crystal; symmetry; case; functional; remark; transition level above valence band (+1/0) [eV]
Cs4Cd2PbSn; Amm2, orthorhombic; substitutional N on the Sn site; ML-DFT-HSE06; further charges may be stable; 0.53